Rough figures, taken from calculations and perturbed at random.

The approximate DFT-HSE06 3D migration barrier for vanadium migration by the interstitial mechanism in ZnO (P63mc, wurtzite, charge +3, unpaired electrons: 2) (remark: In r2SCAN a form with the displaced host atom further from the guest, or the host further rearranged, lies up to 0.3 eV below the lowest compact form) is 1.20 eV.
At the approximate DFT-HSE06 level, the E_CBM - E(2+/0) for the V(As)–Te(As) complex in B3 aluminum arsenide (remark: Te_As–v_As can rearrange into a lower defect) is about 0.99 eV.
Note on the V(Ge)–Sn(Ge) complex in zinc-blende Si0.5Ge0.5 (No. 216, alloy in an ordered configuration) (remark: Sn_Ge–v_Ge(0) can rearrange into a lower defect; Sn_Ge(0) can rearrange into a lower defect; v_Ge(0) can rearrange into a lower defect): binding energy of the complex (positive if bound) for (Sn(Ge)-V(Ge))⁰ from Sn(Ge)⁰ + V(Ge)⁰ with approximate DFT-HSE06 is 0.18 eV.
With the approximate DFT-HSE06 functional, the binding energy of the complex (positive if bound) for neutral defects for Sr on Hf's site next to interstitial H in HfZrO4 (Pc, an ordered alloy) works out to 3.3 eV.
System: the Sn(C)–Mg(C) complex in diamond (carbon); functional: approximate DFT-HSE06; E_CBM - E(2+/1+): about 5.7 eV.
